# Machine-learning estimates for known or invented materials

## Cmcm BaPd(010) on R-3c Ga2O3(01-12)
ML-r2SCAN+rVV10 results
shortest distance across: 2.53 Å

## EuFe2O4 in P-3m1
ML-r2SCAN meta-GGA results
size of the spin polarisation at Fermi level: 98.1 %